According to ML-r²SCAN, AgMg(NbO$_{3}$)$_{2}$ [P-1, triclinic] has a vibrational free energy F$_{vib}$ at T = 50 K of 63 meV per atom.

According to ML-r²SCAN+rVV10, HoHCl$_{2}$ [P6$_{3}$/mmc, hexagonal] has a volumetric mass density of 5.3 g/cm³.